Approximate values from a learned model for known or invented materials.

Calculations on cubic Cu3VS4(110) covered by TiO2(101) [I41/amd] with ML-r²SCAN+rVV10 (remark: this method failed a lab check) yield a work of separation per unit area of 0.66 J/m^2. With ML-r²SCAN+rVV10, we obtain for orthorhombic ScAlN2(110) [wurtzite (10-10)] covered by trigonal HfS2(0001) (remark: this method failed a lab check) a work of separation per unit area of 0.57 J/m^2. Calculations on monoclinic InTaO4(010) covered by hexagonal AlTi4N3(0001) with ML-r²SCAN+rVV10 (remark: this method failed a lab check) yield a work of separation per unit area of 3.47 J/m^2. With ML-r²SCAN+rVV10, we obtain for tetragonal AlGaAs2(100) [zincblende (110)] covered by rhombohedral PdCoO2(01-12) (remark: this method failed a lab check) a work of separation per unit area of 1.39 J/m^2.